Learned estimates of DFT results for real and hypothetical materials (not calculations).

ML-r²SCAN+rVV10 run on bilayer Mn3Te4 (remark: this method failed a lab check) finished: ideal work of separation = 0.505 J m-2
ML-hybrid DFT (HSE06) run on Au₈Zr₃La₆Sr₃ [Amm2, no. 38] finished: predicted electronic band gap = 0.00 eV
ML-DFT (r2SCAN) run on ScTiCu4 [P4/mmm] finished: predicted electronic band gap = 0.00 eV
ML-r²SCAN+rVV10 run on Os(0001)–monolayer Bi₂Te₃ interface finished: work of separation without relaxation = 1.92 J m-2
ML-r²SCAN+rVV10 with HSE06 band edges run on interface between Pt(001) and rutile-structured SiO₂(110) finished: n-type barrier height = 4.24 eV
ML-DFT (r2SCAN) run on In₃La₁₃CaN₇(0 1 0) surface [Cmcm, no. 63] finished: r2SCAN-calculated hydrogen adsorption energy ΔE_H = -0.83 eV
ML-HSE06 on a learned potential's paths run on Mo₃AgRbO₁₀ [Pnma, no. 62], Ag vacancy diffusion, ion charge: 1, path: the easiest finished: migration barrier = 1.19 eV
ML-r²SCAN with HSE06 band edges run on VPt on Si(111) (remark: this method failed a lab check) finished: n-type barrier height = 0.65 eV
ML-DFT (r2SCAN) run on Ru [P63/mmc], dilute Zr solute finished: heat of solution with respect to the pure elemental solute = -0.27 eV
ML-DFT (r2SCAN) run on AuCu₄FeV₄Al₄ [P4mm, no. 99] finished: ΔHf = -0.23 eV per atom
ML-HSE06, on the structure from r²SCAN+U+rVV10 run on MoIrO₄ [P2/c, no. 13] finished: electronic part of the relative permittivity (εel) = 10.2
ML-r²SCAN+rVV10 run on amorphous Hf₂₁.₈Lu₇.₆Zr₅.₂O₆₅.₄ (remark: a learned potential made the glass) finished: Young's modulus of elasticity = 141 GPa
an ML model of the study of adsorption in HSE06+D4 (starting from r²SCAN's structures) run on thorium silicate (ThSiO₄) [I4₁/a, no. 88], (0 0 1) surface plane finished: adsorption energy ΔE_C calculated with HSE06+D4 = 4.80 eV
ML-DFT (r2SCAN) run on rhombohedral lithium zirconium phosphate(112̄0) surface finished: E_surf = 1.02 J m-2
ML-DFT (r2SCAN) run on Nb4Ni3Pd [Pmm2] finished: predicted electronic band gap = 0.00 eV
ML-r²SCAN+rVV10 with HSE06 band edges run on Td-MoTe₂–monolayer InSe interface (remark: this method failed a lab check) finished: n-type barrier height = 0.73 eV